Learned estimates of DFT results for possibly hypothetical materials.

| formula | space group | functional | phonon free energy at 298 K [meV per atom] |
|---|---|---|---|
| SrHg2Sb2 | I4/mmm | ML-r²SCAN+rVV10 | -91 |
| At2Cr2O7 | C2/c | ML-DFT (r2SCAN) | 25 |
| CaCuZr2O6 | P2_1/c | ML-DFT (r2SCAN) | 35 |
| LiHoSe2 | R-3m | ML-r²SCAN+rVV10 | -34 |